Properties predicted by machine learning for possibly hypothetical materials (not simulated directly):

When Sc7SiSe6S3 [No. 166] is calculated with ML-r²SCAN+rVV10, the formation energy from the elements is -1.86 eV atom⁻¹.
We ran an ML model of the study of a defect (r²SCAN, against HSE06's band edges) on I_i in ordered Ge0.25Si0.75 [No. 115] (remark: further charges may be stable) and found that its mid-gap defect formation energy in the most favourable chemical-potential limit is 4.89 eV.
We ran ML-DFT (r2SCAN) on Ir2Pt3Cu3 [P-62m] and found that its formation energy from the elements is -0.01 eV atom⁻¹.
We ran ML-r²SCAN+rVV10 with HSE06 band edges on Si_As in ordered In0.75Ga0.25As [No. 215] (under the most favorable growth conditions for the defect) (remark: further charges may be stable) and found that its formation energy for E_F in the middle of the band gap is 0.89 eV.
When Si3N4(0001) (α-silicon nitride structure) with a Pd(001) overlayer is calculated with ML-r²SCAN+rVV10 (remark: this method failed a lab check), the reversible work per unit area to separate the interface into two free surfaces is 2.30 J m-2.
We ran ML-DFT (r2SCAN) on TlAg2GaS4 [No. 82] and found that its effective mass (holes) is 0.95 mₑ.
We ran ML-DFT-PBEsol on V_O[0] in KAg3GaNb3O12 [No. 11] (oxygen chemical potential at its upper limit) and found that its E_f is 0.08 eV.
When Ni_Cu in LiCuCO3 [No. 14] (under the most favorable growth conditions for the defect) is calculated with ML-r²SCAN with HSE06 band edges (remark: further charges may be stable), the formation energy for E_F in the middle of the band gap is 1.72 eV.
We ran ML-HSE06+SOC on an AlxGa1−xSb (x = 0.9375)/GaSb heterostructure, pseudomorphic on In0.5Al0.5Sb(001) (remark: this method failed a lab check) and found that its electron barrier from Al0.9375Ga0.0625Sb into GaSb is -0.63 eV.
When an amorphous SiO2/HfO2 stack with an oxide layer whose cations are 75% dysprosium and 25% lithium is calculated with ML-DFT (r2SCAN) (remark: a learned potential made the glass; this method failed a lab check; the HfO2 is largely crystalline), the ΔV_th is -0.568 V.
We ran ML-r²SCAN+rVV10 with HSE06 band edges on Al(001) on Y2SiO5(001) (X2 oxyorthosilicate structure) and found that its E_c − E_F at the interface is 2.47 eV.
We ran ML-hybrid DFT (HSE06) on BaSrMg12Te2O16 [I4122] and found that its predicted band gap is 2.47 eV.
We ran ML-DFT (r2SCAN) on YbGa6RuRh [No. 221] and found that its formation energy from the elements is -0.55 eV atom⁻¹.
We ran ML-r²SCAN with HSE06 band edges on a RuO2 contact on diamond(110) (remark: this method failed a lab check) and found that its E_c − E_F at the interface is 3.78 eV.
We ran ML-r²SCAN+rVV10 on Ga0.47Sn0.27Zn0.26O1.505 glass (remark: a learned potential made the glass) and found that its energy of formation ΔE_f is -1.83 eV atom⁻¹.
We ran ML-r²SCAN+rVV10 on V_Se[0] in TlSbSe2 [No. 166] (selenium chemical potential at its upper limit) and found that its E_f is 1.83 eV.